ML-DFT (r2SCAN) predicts that TlAgGeF₆ [P312] has a hole mass of 13.3 m_0.
ML-hybrid DFT (HSE06) predicts that a Ba₃NbP₃O(010) slab [Pnma] (from the bulk band edges) has an ionization potential (IP) of 3.43 eV.
ML-r2SCAN+rVV10 predicts that a film of Pb (111) on LaGaO₃ (100) (remark: this method failed a lab check) has an interface separation energy of 0.56 J m⁻².
ML-RPBE predicts that a TiV₄Ru₅(101̄1) slab [R3̄m] has a DFT-RPBE adsorption energy E_ads of C of 1.09 eV.
ML-DFT (r2SCAN) gives RbNa₂BO₃ [Pmmn] (remark: without LO-TO splitting) a maximum zone-center phonon frequency (no LO-TO splitting) of 1252 cm^-1.
ML-r2SCAN+rVV10 with HSE06 band edges gives the cubic ZnS (110)/K₃As (0001) heterojunction a valence band step from K₃As to ZnS of -2.83 eV.
ML-r2SCAN+rVV10 predicts that C₁₃H₁₄FIO₆ [P1̄] has an electron effective mass m* of 7.9 m_0.
ML-DFT (r2SCAN) gives Gd₂Co₂Cu [Immm] an incompressibility of 84 GPa.
ML-r2SCAN+D3 predicts that a-S₀.₄Ge₀.₃₁Si₀.₁₉Ga₀.₀₇Se₀.₀₃ (remark: a learned potential made the glass) has a per-atom formation energy of -0.25 eV/atom.
ML-DFT (r2SCAN) predicts that V_Se⁰ in NaSr₄SiSe₄ [I4̄] (Se-rich) has a defect formation enthalpy ΔHf of 4.87 eV.
ML-HSE06 + spin-orbit coupling predicts that AlAs/Al0.5Ga0.5As0.8125P0.1875 on GaAs(110) (remark: this method failed a lab check) has a valence band step from Al₀.₅Ga₀.₅As₀.₈₁₂₅P₀.₁₈₇₅ to AlAs of -0.22 eV.
ML-r2SCAN+rVV10 gives the (010) surface of K2BaMgN2 [Pmc21] a specific surface energy of 0.39 J m⁻².